Estimated by a model fitted to DFT

cubic RbF(100) with a cubic LaRh<sub>2</sub>(111) overlayer by estimated r2SCAN+rVV10 (remark: this method failed a lab check: work of separation) → work of separation 0.65 J/m²
orthorhombic InGaN<sub>2</sub>(100) [wurtzite (11-20)] with a hexagonal Ti<sub>3</sub>SiC<sub>2</sub>(0001) overlayer by estimated r2SCAN+rVV10 (remark: this method failed a lab check: work of separation) → work of separation 4.14 J/m²
cubic NdHg(110) with a tetragonal TaAs(103) overlayer by estimated r2SCAN+rVV10 → work of separation 1.94 J/m²
orthorhombic V<sub>2</sub>MoO<sub>8</sub>(010) with a tetragonal Nb<sub>4</sub>N<sub>5</sub>(100) overlayer by estimated r2SCAN+rVV10 (remark: this method failed a lab check: work of separation) → work of separation 2.68 J/m²
cubic CeO<sub>2</sub>(111) with a tetragonal MoSi<sub>2</sub>(110) overlayer by estimated r2SCAN+rVV10 (remark: this method failed a lab check: work of separation) → work of separation 1.62 J/m²
orthorhombic V<sub>3</sub>B<sub>4</sub>(112) with a cubic LaS(100) overlayer by estimated r2SCAN+rVV10 → work of separation 2.02 J/m²
Li(110) on VSi2(0001) (C40 structure) by estimated r2SCAN+rVV10 (remark: this method has passed no lab check, and failed one on pairs that react) → work of separation 1.8 J/m²
cubic AuZn(111) with an orthorhombic TaNi<sub>3</sub>(100) overlayer by estimated r2SCAN+rVV10 → work of separation 3.21 J/m²
orthorhombic HfGe<sub>2</sub>(001) with a hexagonal Dy(0001) overlayer by estimated r2SCAN+rVV10 → work of separation 2.78 J/m²
K(110) on KMgF3(110) (cubic perovskite structure) by estimated r2SCAN+rVV10 (remark: this method failed a lab check: a work of adhesion's change between two substrates) → work of separation 0.38 J/m²
cubic GaAs(111)A with a tetragonal LaOF(101) overlayer by estimated r2SCAN+rVV10 → work of separation 1.07 J/m²
cubic Li<sub>2</sub>S(111) with a tetragonal SrMoO<sub>4</sub>(101) overlayer by estimated r2SCAN+rVV10 → work of separation 0.68 J/m²
P-62m Pd2Si(0001) on P6/mmm SrAg5(0001) by estimated r2SCAN+rVV10 → work of separation 2.34 J/m²
Pd(111) on ReB2(11−20) (rhenium diboride structure) by estimated r2SCAN+rVV10 (remark: this method has passed no lab check, and failed one on pairs that react) → work of separation 4.6 J/m²
tetragonal MgH<sub>2</sub>(100) with a hexagonal V<sub>2</sub>AlC(10-10) overlayer by estimated r2SCAN+rVV10 (remark: this method failed a lab check: work of separation) → work of separation 1.39 J/m²
tetragonal Hf<sub>3</sub>Si<sub>2</sub>(100) with a cubic Al(100) overlayer by estimated r2SCAN+rVV10 → work of separation 3.16 J/m²
cubic SrTiO<sub>3</sub>(100) with a cubic CoGa(110) overlayer by estimated r2SCAN+rVV10 (remark: this method failed a lab check: work of separation) → work of separation 1.19 J/m²
tetragonal V<sub>5</sub>Si<sub>3</sub>(101) with an orthorhombic Mo<sub>2</sub>C(010) overlayer by estimated r2SCAN+rVV10 → work of separation 5.44 J/m²
cubic PtSn<sub>2</sub>(110) with a monoclinic Ni<sub>3</sub>Sn<sub>4</sub>(001) overlayer by estimated r2SCAN+rVV10 → work of separation 1.53 J/m²
hexagonal YGa<sub>2</sub>(10-11) with a cubic V<sub>3</sub>Si(110) overlayer by estimated r2SCAN+rVV10 → work of separation 3.27 J/m²
cubic KI(100) with a hexagonal Ti<sub>2</sub>AlC(0001) overlayer by estimated r2SCAN+rVV10 (remark: this method failed a lab check: work of separation) → work of separation 0.55 J/m²
monoclinic MoO<sub>2</sub>(010) with a cubic Cu(100) overlayer by estimated r2SCAN+rVV10 → work of separation 1.37 J/m²
Ru(0001) deposited on TiSi<sub>2</sub>(010) (C49 type) by estimated r2SCAN+rVV10 (remark: this method has passed no lab check, and failed one on pairs that react) → work of separation 4.76 J/m²
hexagonal Ta<sub>4</sub>AlC<sub>3</sub>(0001) with a cubic Cu<sub>3</sub>Au(100) overlayer by estimated r2SCAN+rVV10 → work of separation 4.48 J/m²